Predictions of a model fitted to DFT for real and hypothetical materials (not first-principles results).

We ran ML-HSE06 on a (011)-oriented TiZnFr2S4 surface in Fddd (from the bulk band edges) and found that its ionisation energy is 5.24 eV. When a (100)-oriented NaH4PO8S surface in P2_1 (from the bulk band edges) is calculated with ML-r2SCAN+rVV10, the ionisation energy is 7.87 eV. We ran ML-HSE06 on a (11-21)-oriented Pt2Li4Se3S3 surface in P321 (from the bulk band edges) and found that its ionisation energy is 5.90 eV. We ran ML-r2SCAN+rVV10 on the (11-23) surface of Mg2BN2Br in P-6m2 (from the bulk band edges) and found that its ionisation energy is 5.59 eV. We ran ML-r2SCAN+U on the (1-10) surface of BaCr2(As2O7)2 in P-1 (from the bulk band edges) and found that its ionisation energy is 7.11 eV. When a (211)-oriented Rb4AtF3 surface in I-43m (from the bulk band edges) is calculated with ML-r2SCAN, the ionisation energy is 4.12 eV. We ran ML-r2SCAN on a (111)-oriented barium calcium tungsten oxide surface in P-1 (from the bulk band edges) and found that its ionisation energy is 4.46 eV. We ran ML-r2SCAN on a (100)-oriented CdZnSO surface in Cmc2_1 (from the bulk band edges) and found that its ionisation energy is 5.96 eV.